Estimates for ideal, clean interfaces

With estimated r2SCAN+rVV10, we obtain for LaPb3(111) (Pm-3m)/NaInSe2(01-12) (R-3m) (remark: this method failed a lab check: work of separation) a work of separation (WoS) of 0.63 J m⁻². With estimated r2SCAN+rVV10, we obtain for Pt(001) on Nb2C(01−12) (anti-CdI2 structure) (remark: this method has passed no lab check, and failed one on pairs that react) an interfacial cleavage energy of 4.96 J m⁻². Calculations on Pnma Pt2Ge3(001) on P42/mnm MgSb2O6(001) with estimated r2SCAN+rVV10 (remark: this method failed a lab check: work of separation) yield a work of separation (WoS) of 2.34 J m⁻². Calculations on dimolybdenum nitride (100) (I41/amd)/CuPN2(100) (I-42d) with estimated r2SCAN+rVV10 (remark: this method failed a lab check: work of separation) yield a work of separation (WoS) of 3.09 J m⁻². Calculations on VNi3(101) (I4/mmm)/nickel antimonide (0001) (P63/mmc) with estimated r2SCAN+rVV10 yield a work of separation (WoS) of 4.49 J m⁻². Calculations on cobalt monogermanide (001) (C2/m)/ditungsten carbide (111) (Pbcn) with estimated r2SCAN+rVV10 yield a work of separation (WoS) of 4.66 J m⁻². Calculations on Pm-3m NdHg(110) on R-3m CaCN2(01-12) with estimated r2SCAN+rVV10 (remark: this method failed a lab check: work of separation) yield a work of separation (WoS) of 1.11 J m⁻². Calculations on CuAu(101)/zircon-structured hafnium silicate (100) with estimated r2SCAN+rVV10 (remark: this method failed a lab check: a work of adhesion's change between two substrates) yield an interfacial cleavage energy of 0.73 J m⁻². Calculations on titanium(0001)/CuAl2-structured ditantalum silicide (101) with estimated r2SCAN+rVV10 (remark: this method has passed no lab check, and failed one on pairs that react) yield an interfacial cleavage energy of 4.81 J m⁻². With estimated r2SCAN+rVV10, we obtain for Pm-3m BaZrO3(100) on I4/mmm SnF4(001) a work of separation (WoS) of 0.58 J m⁻². Calculations on SrGa4(112) (I4/mmm)/magnesium(10-10) (P63/mmc) with estimated r2SCAN+rVV10 yield a work of separation (WoS) of 1.28 J m⁻². With estimated r2SCAN+rVV10, we obtain for lithium(111) (Im-3m)/palladium diarsenide (100) (Pa-3) a work of separation (WoS) of 2.34 J m⁻². Calculations on Ag(001) on CeO2(111) (fluorite structure) with estimated r2SCAN+rVV10 (remark: this method failed a lab check: a work of adhesion's change between two substrates) yield an interfacial cleavage energy of 0.93 J m⁻². Calculations on iron(110) (Im-3m)/AlGaAs2(100) (P-4m2) [zincblende (110)] with estimated r2SCAN+rVV10 (remark: this method failed a lab check: work of separation) yield a work of separation (WoS) of 2.45 J m⁻². With estimated r2SCAN+rVV10, we obtain for molybdenum(100) (Im-3m)/TmNiSb(110) (F-43m) (remark: this method failed a lab check: work of separation) a work of separation (WoS) of 3.17 J m⁻². Calculations on TbHg(111) (Pm-3m)/aluminum(100) (Fm-3m) with estimated r2SCAN+rVV10 yield a work of separation (WoS) of 2.15 J m⁻².